Estimates for ideal, clean interfaces

Compound  Functional  Remark  Result
cubic TaIr3 (100) on chalcopyrite CuAlTe2 (001)  surrogate r²SCAN+rVV10  this method failed a lab check: work of separation  work of separation per unit area 2.94 J m-2
Fm-3m PrH2(110) on P4/mmm TiAl(110)  surrogate r²SCAN+rVV10  -  work of separation per unit area 1.61 J m-2
tetragonal W5Si3 (100) on tetragonal Zr2Si (001)  surrogate r²SCAN+rVV10  -  work of separation per unit area 3.62 J m-2
cubic Ca (111) on orthorhombic ScAlN2 (100) [wurtzite (11-20)]  surrogate r²SCAN+rVV10  this method failed a lab check: work of separation  work of separation per unit area 1.73 J m-2
tetragonal Nb5Se4 (110) on hexagonal Zn (0001)  surrogate r²SCAN+rVV10  -  work of separation per unit area 1.03 J m-2
hexagonal La (0001) on orthorhombic TiSi (210)  surrogate r²SCAN+rVV10  -  work of separation per unit area 2.34 J m-2
CoAl(110) on ZnAl2O4(001) (spinel structure)  surrogate r²SCAN+rVV10  this method failed a lab check: a work of adhesion's change between two substrates  interface separation energy 1.28 J m-2
Tl (0001)/Co-terminated CoSi (111) (FeSi structure) interface  surrogate r²SCAN+rVV10  this method has passed no lab check, and failed one on pairs that react  interface separation energy 1.52 J m-2
CsCl-type YbPd (110) on fcc Ni (110)  surrogate r²SCAN+rVV10  -  work of separation per unit area 3.27 J m-2
Cmcm SrSn(010) on Pm-3m ThRh3(111)  surrogate r²SCAN+rVV10  -  work of separation per unit area 1.79 J m-2
orthorhombic Mo2C (010) on CsCl-type PrHg (111)  surrogate r²SCAN+rVV10  -  work of separation per unit area 3.16 J m-2
cubic Ca (111) on tetragonal SrWO4 (112)  surrogate r²SCAN+rVV10  this method failed a lab check: work of separation  work of separation per unit area 1.23 J m-2
monoclinic TaSe3 (001) on orthorhombic BaMgF4 (010)  surrogate r²SCAN+rVV10  this method failed a lab check: work of separation  work of separation per unit area 0.23 J m-2
Pm-3m HfIr3(111) on Pm-3m BaMoO3(111)  surrogate r²SCAN+rVV10  -  work of separation per unit area 4.38 J m-2
β-Zr2N2S (0001) on InSe (0001) [P-6m2]  surrogate r²SCAN+rVV10  -  work of separation per unit area 0.25 J m-2
tetragonal VNi3 (001) on β-KBiS2 (11-20)  surrogate r²SCAN+rVV10  this method failed a lab check: work of separation  work of separation per unit area 2.02 J m-2
orthorhombic BiTi8O7 (010) on double perovskite Ca3WO6 (10-1)  surrogate r²SCAN+rVV10  this method failed a lab check: work of separation  work of separation per unit area 1.79 J m-2
W (110)/VSi-terminated V3Si (001) (A15 structure) interface  surrogate r²SCAN+rVV10  this method has passed no lab check, and failed one on pairs that react  interface separation energy 5.44 J m-2
fluorite-type PtIn2 (110) on hexagonal Pd2Si (0001)  surrogate r²SCAN+rVV10  -  work of separation per unit area 2.37 J m-2
B2 PrMg (100) on trigonal Sc2C (0001)  surrogate r²SCAN+rVV10  -  work of separation per unit area 1.78 J m-2
cubic Fe4N (110) on tetragonal Hf3Ge2 (100)  surrogate r²SCAN+rVV10  -  work of separation per unit area 3.97 J m-2
Nb (110)/B-terminated ScB2 (0001) (aluminium diboride structure) interface  surrogate r²SCAN+rVV10  this method has passed no lab check, and failed one on pairs that react  interface separation energy 7.16 J m-2
rock-salt PaAs (100) on hexagonal Hf2S (0001)  surrogate r²SCAN+rVV10  -  work of separation per unit area 2.88 J m-2
α-Pt2Si (112) on B2 TiTc (100)  surrogate r²SCAN+rVV10  -  work of separation per unit area 3.71 J m-2